Predictions of a model fitted to DFT for real and hypothetical materials (not first-principles results)

With an ML model of a dielectric-dependent hybrid with spin–orbit coupling, we obtain for β-Al0.75In0.5Ga0.75O3/β-Al0.75Ga1.25O3 on β-AlGaO3(001) (remark: this method failed a lab check) an electron barrier from the first layer into the second of 0.7 eV.
With ML-r²SCAN+U on a learned potential's paths, we obtain for Ca diffusion via vacancies in calcium molybdenum oxide CaMo2O4 (space group P21/c) (ion charge: 2, path: the easiest) a migration barrier of 1.1 eV.
Calculations on the lanthanum tin carbide La4Sn2C (space group I4/mmm) with ML-r²SCAN yield a plasma frequency of 0.8 eV.
Calculations on V(110) deposited on ZrSiO4(100) with ML-r²SCAN+rVV10 (remark: this method failed a lab check) yield a work of separation of 1.9 J/m².
With ML-r²SCAN+rVV10, we obtain for amorphous Zr18Mg9La9Hf4.9O40.8N18.3 (remark: a learned potential made the glass) a Young's modulus of 119 GPa.
With ML-r²SCAN+rVV10, we obtain for monolayer α-In2Se3 (tetrahedral In down) on PdBi2 a unrelaxed work of separation of 0.3 J/m².
With ML-r²SCAN with HSE06 band edges, we obtain for N_Te in yttrium gallium telluride YGaTe3 (space group Cmc21) (remark: further charges may be stable) a transition level above valence band (0/-1) of 0.0 eV.
With an ML model of the study of a defect (r²SCAN, against HSE06's band edges), we obtain for As_Se in lead dysprosium copper selenide PbDyCuSe3 (space group Pnma) (remark: further charges may be stable) a defect's formation energy in mid-gap, under the growth that favours it of 0.5 eV.
Calculations on the cesium calcium platinum sulfide CsCaPtS3 (space group C2) with ML-r²SCAN yield an estimated band gap of 0.7 eV.
Calculations on the (211) facet of Sn-Ir compound SnIr7 (space group P4/mmm) with ML-r²SCAN yield a work function of 5.0 eV.
With ML-r²SCAN+rVV10, we obtain for the Fm-3m TaC(100)/I4/mmm Nd2O2Te(103) interface (remark: this method failed a lab check) a work of separation of 1.1 J/m².
Calculations on amorphous Si-B-Ti-Mg-O (cation ratio Si:B:Ti:Mg = 50:26:14:10) with ML-r²SCAN with HSE06's shift (remark: a learned potential made the glass; this method failed a lab check) yield an estimated Tauc gap of 4.7 eV.